# Machine-learning estimates for materials that may not exist

ML-r2SCAN run on Tl2Si2Se5 (Cmcm), (130) surface, from the bulk band edges finished: ionization potential (IP) = 5.53 eV
ML-HSE06 run on K2(NO2)(NO3) (Pmc2_1, orthorhombic), (100) face, from the bulk band edges finished: ionization potential (IP) = 6.46 eV
ML-r2SCAN run on Cs2SiTe2S(201) surface (C2/m, monoclinic), from the bulk band edges finished: ionization potential (IP) = 4.34 eV
ML-HSE06 run on C22H29BO4(1-12) surface (P1, triclinic), from the bulk band edges finished: ionization potential (IP) = 5.89 eV
ML-HSE06 run on Co2Sn3Te3(001) surface (P2_1/c, monoclinic), from the bulk band edges finished: ionization potential (IP) = 4.80 eV
ML-HSE06 run on Sr3O2S(10-11) surface (P-3m1, trigonal), from the bulk band edges finished: ionization potential (IP) = 4.39 eV
ML-HSE06 run on Mg2TaBO6(100) surface (Pnma, orthorhombic), from the bulk band edges finished: ionization potential (IP) = 7.23 eV
ML-r2SCAN run on Y2TiO5 (Pnma), (001) surface, from the bulk band edges finished: ionization potential (IP) = 6.06 eV
ML-r2SCAN run on Be2CdSiS4(010) surface (Pmn2_1, orthorhombic), from the bulk band edges finished: ionization potential (IP) = 5.55 eV
ML-HSE06 run on MgBeTe2(11-20) surface (R3m, rhombohedral), from the bulk band edges finished: ionization potential (IP) = 5.71 eV
ML-HSE06 run on double perovskite LiLa2IrO6(010) surface, from the bulk band edges finished: ionization potential (IP) = 5.67 eV
ML-r2SCAN+U run on CdV2F12(001) surface (P2_1, monoclinic), from the bulk band edges finished: ionization potential (IP) = 10.69 eV
ML-r2SCAN+U run on Ag2ZnSiO4(11-1) surface (P2/m, monoclinic), from the bulk band edges finished: ionization potential (IP) = 5.39 eV
ML-r2SCAN+rVV10 run on Tl2Cu2SnTe4 (Fmm2), (311) surface, from the bulk band edges finished: ionization potential (IP) = 4.73 eV
ML-HSE06 run on LiSr2HO3(001) surface (Immm, orthorhombic), from the bulk band edges finished: ionization potential (IP) = 4.09 eV
ML-HSE06 run on betaII-Li2ZnSiO4(110) surface, from the bulk band edges finished: ionization potential (IP) = 7.09 eV
ML-r2SCAN+rVV10 run on MgGa2Se4(100) surface (I-4, tetragonal), from the bulk band edges finished: ionization potential (IP) = 6.98 eV
ML-HSE06 run on Ra3CdTa2O9(01-12) surface (P-3m1, trigonal), from the bulk band edges finished: ionization potential (IP) = 6.39 eV
ML-r2SCAN run on InTaO4 (P2/c), (001) surface, from the bulk band edges finished: ionization potential (IP) = 7.51 eV
ML-HSE06 run on BaCrN2(312) surface (Cmce, orthorhombic), from the bulk band edges finished: ionization potential (IP) = 3.00 eV
ML-r2SCAN+rVV10 run on Ba3SnS4(112) surface (I4/mmm, tetragonal), from the bulk band edges finished: ionization potential (IP) = 3.42 eV
ML-HSE06 run on Sr3GeO5 (I4/mcm), (101) surface, from the bulk band edges finished: ionization potential (IP) = 5.65 eV
ML-HSE06 run on GeInO4 (P2/c), (110) surface, from the bulk band edges finished: ionization potential (IP) = 8.56 eV
ML-r2SCAN+rVV10 run on CuCdGaS3 (C2221), (100) surface, from the bulk band edges finished: ionization potential (IP) = 5.34 eV
ML-r2SCAN+U run on InWO4 (P21/c), (100) surface, from the bulk band edges finished: ionization potential (IP) = 5.86 eV
ML-r2SCAN run on Ba2CeO4(110) surface (Pbam, orthorhombic), from the bulk band edges finished: ionization potential (IP) = 3.41 eV
ML-r2SCAN run on Hg2MgS3(11-20) surface (P3m1, trigonal), from the bulk band edges finished: ionization potential (IP) = 5.80 eV
ML-r2SCAN+U run on Sr2GaUO6(100) surface (P2_1/c, monoclinic), from the bulk band edges finished: ionization potential (IP) = 4.89 eV
ML-r2SCAN run on ScGa2AlO6 (R3), (02-21) surface, from the bulk band edges finished: ionization potential (IP) = 7.45 eV
ML-HSE06 run on SrZn2F6(0001) surface (P-31m, trigonal), from the bulk band edges finished: ionization potential (IP) = 8.07 eV
ML-HSE06 run on CaMgF4(101) surface (I4_1/a, tetragonal), from the bulk band edges finished: ionization potential (IP) = 9.50 eV
ML-r2SCAN run on K2TlNpO6(012) surface (P2_1/m, monoclinic), from the bulk band edges finished: ionization potential (IP) = 5.93 eV